Surrogate-model predictions

With surrogate HSE06, we obtain for a nearest-neighbor pair of interstitial carbon and a silicon atom occupying an oxygen site in hexagonal La2O3 (remark: shallow levels aren't counted) a distance of the +8/+4 level below the conduction band of 3.37 eV.

Calculations on the nearest-neighbour pair of a single Co interstitial and a single S atom replacing O in monoclinic ZrO2 with ML-HSE06 (remark: shallow levels aren't counted) yield a E_C − ε(+8/+7) of 4.63 eV.